{"compound": "melt-quenched amorphous Ga–Si–Se (8 at.% Ga, 18 at.% Si and 74 at.% Se)", "method": "an ML model of a learned potential", "mass density ρm [g/cm³]": 3.62}
{"compound": "melt-quenched amorphous Si-La-O-N (cation ratio Si:La = 52:48, N/(N+O) = 0.3)", "method": "an ML model of a learned potential", "mass density ρm [g/cm³]": 4.77}
{"compound": "amorphous Sb18Si19Se30S33", "method": "an ML model of a learned potential", "mass density ρm [g/cm³]": 3.31}
{"compound": "melt-quenched amorphous Ge–Si–S (6 at.% Ge, 21 at.% Si and 73 at.% S)", "method": "an ML model of a learned potential", "mass density ρm [g/cm³]": 1.79}
{"compound": "melt-quenched amorphous MgSiTiOx (Mg:Si:Ti = 71:24:5)", "method": "an ML model of a learned potential", "mass density ρm [g/cm³]": 2.89}
{"compound": "melt-quenched amorphous Y-Si-Sc-O-N (cation ratio Y:Si:Sc = 51:42:7, N/(N+O) = 0.28)", "method": "an ML model of a learned potential", "mass density ρm [g/cm³]": 4.21}
{"compound": "melt-quenched amorphous Ga–As–S (16 at.% Ga, 51 at.% As and 33 at.% S)", "method": "an ML model of a learned potential", "mass density ρm [g/cm³]": 3.94}
{"compound": "melt-quenched amorphous Si-Ta-O-N (cation ratio Si:Ta = 57:43, N/(N+O) = 0.37)", "method": "an ML model of a learned potential", "mass density ρm [g/cm³]": 4.99}